# Surrogate-model predictions for real and hypothetical materials (not simulated directly)

We ran ML-GGA-PBEsol on the (110) Mn<sub>3</sub>Co<sub>3</sub>Ge<sub>2</sub>N<sub>3</sub> surface in No. 12 and found that its E<sub>vac</sub> − E<sub>F</sub> is 4.52 eV.